# Values estimated by a neural network for real and hypothetical materials

ML-r2SCAN gives Y2Ti3Si6As2Rh14 (space group Cm, no. 8) an interband part of Im ε(ω) at a photon energy of 5 eV of 9.